monoclinic Mg8Cd2SiSe3S9 (P2_1/c, monoclinic) by ML-r²SCAN+rVV10 -> hole mass 1.83 m_e
triclinic ordered Hf0.25Ti0.75O2 (P-1, triclinic), Al dopant on a Hf site (AlHf) by ML-HSE06 (remark: further charges may be stable) -> transition level above valence band (0/-1) 0.86 eV
YPb3 on ZnO(0001) by ML-r2SCAN -> interface energy -2.17 J/m²
rhombohedral FeGeP2S6 (R3, rhombohedral) by ML-HSE06 -> predicted band gap 2.51 eV
(001)-oriented monoclinic NaRhSi2O6 surface (C2/c, monoclinic) by ML-r2SCAN -> ionization potential 5.67 eV
tetragonal Sn5Ag2Bi (I4/mcm, tetragonal), neutral missing Bi atom (VBi), Bi-rich regime by ML-r2SCAN -> formation energy 0.53 eV
amorphous B0.44Na0.41Si0.15O1.165 by ML-r²SCAN with HSE06's shift (remark: a learned potential made the glass; this method failed a lab check) -> predicted Tauc gap 6.20 eV
tetragonal Sc2Fe (P4_2/mnm, tetragonal) by ML-r2SCAN -> plasma frequency 1.54 eV
(001)-oriented orthorhombic TlDyBi2Se5 surface (Pnma, orthorhombic) by ML-r²SCAN+rVV10 (remark: 4f levels left out) -> ionization potential 5.57 eV
LaTaO4 (P2/c), interstitial Ta by an ML model of the study of a defect (r²SCAN, against HSE06's band edges) (remark: further charges may be stable) -> defect's formation energy in mid-gap, under the growth that favours it 1.20 eV
(110)-oriented cubic MgZr3N surface (Pm-3m, cubic) by ML-r2SCAN -> work function 3.38 eV
cubic Co2FeSi(100) on top of orthorhombic LaBO3(011) by ML-r²SCAN+rVV10 (remark: this method failed a lab check) -> work of separation 1.14 J/m²